Machine-learning estimates, not calculations

Compound & Symmetry & System & Functional & Result \\
\hline
α-quartz SiO2 & - & pair made of the F interstitial and Ba substituting for Si & estimated HSE06 hybrid DFT & binding energy (positive if they attract) (Ba_Si(-1) + F_i(-1) → Ba_Si–F_i(-2)) 0.66 eV \\
wurtzite AlN & P63mc & pair made of Ti substituting for Al and Sn substituting for Al & estimated HSE06 hybrid DFT & binding energy (positive if they attract) (Sn_Al(+1) + Ti_Al(+1) → Sn_Al–Ti_Al(+2)) -0.53 eV \\
4H-SiC & P63mc & Cl on C's site next to interstitial vanadium (V, which isn't a vacancy) & estimated HSE06 hybrid DFT & binding energy (positive if they attract) (Cl_C(+3) + vanadium_i(+2) → Cl_C–vanadium_i(+5)) -2.1 eV \\
polar orthorhombic HfO2 & Pca21 & pair made of the Li interstitial and Al substituting for Hf & estimated HSE06 hybrid DFT & binding energy (positive if they attract) (Al_Hf(-1) + Li_i(0) → Al_Hf–Li_i(-1)) 0.73 eV \\
monoclinic InGaZnO4 & P2/m & pair made of Y substituting for Ga and antisite Ga on the Zn sublattice, compositionally ordered alloy & ML-predicted HSE06 hybrid DFT & binding energy (positive if they attract) (between neutral defects) 0.07 eV \\
monoclinic ZrO2 & P21/c & Ga on Zr's site next to interstitial Co & surrogate HSE06 hybrid DFT & binding energy (positive if they attract) (Ga_Zr(0) + Co_i(+3) → Ga_Zr–Co_i(+3)) 0.95 eV \\
monoclinic HfZrO4 & Pc & pair made of Y substituting for Hf and Sb substituting for Hf, compositionally ordered alloy & ML-estimated HSE06 hybrid DFT & binding energy (positive if they attract) (Sb_Hf(-1) + Y_Hf(-1) → Sb_Hf–Y_Hf(-2)) -0.08 eV \\
alpha-GaN & - & pair made of the F interstitial and Te substituting for N & ML-estimated HSE06 hybrid DFT & binding energy (positive if they attract) (Te_N(+1) + F_i(+1) → Te_N–F_i(+2)) 0.83 eV \\